# A fitted model's guesses for real and hypothetical materials

We ran ML-r²SCAN on the (201) surface of La5CoAg2 (Pnma) and found that its work function is 2.8 eV.
We ran ML-PBEsol on a (101)-oriented La₄Ge₂N surface (No. 139) and found that its work function is 2.3 eV.
We ran ML-PBEsol on a (212̄)-oriented Hf₂ZrTa₃Os₆ surface (No. 1) and found that its work function is 4.5 eV.
When the (010) surface of TaTi14NbN16 (Cmmm) is calculated with ML-r²SCAN, the work function is 2.8 eV.